Estimates, from a fitted model

# ML-estimated Debye temperature [kelvins]; ML-estimated shear modulus μ [GPa]
RbNi₁.₇Mn₀.₃Se₂: 180 16
H₆MnN₁₀O: 320 10
As₂NiY (space group No. 129): 310 47
C₂NdRu₂ (space group No. 129): 380 80
AgGeInSe₄: 190 16
Ga₀.₉Zn₀.₁Fe₂Mn: 390 64
CdFe3C: 400 79
Hf₃Pt₂Se₈: 190 24
SrSi0.16Cr1.84As2: 260 31
Nb₀.₈W₀.₂: 280 47
InNaSm: 200 19
Zr2Ni0.44Fe0.56: 240 26
K₀.₀₆Eu₀.₉₄Mn₂As₂: 260 33
Ba₂Ga₄Se₁₁Zn₃: 220 21
As₁₂Ba₃Cd₆La₂Ni₆: 240 35
Li3Zn2AsO6: 470 38